{"formula": "Al3O7Sb", "sg": "#160", "xc": "ML-DFT-r2SCAN", "directionally averaged lattice thermal conductivity κ_l at 300 K for a monoisotopic composition (Peierls–Boltzmann equation, r2SCAN) [W/(m·K)]": 10.6}
{"formula": "AgLaSrTe3", "sg": "#63", "case": "T = 300 K", "xc": "ML-r²SCAN+rVV10", "lattice thermal conductivity without isotope scattering [W/(m·K)]": 1.00}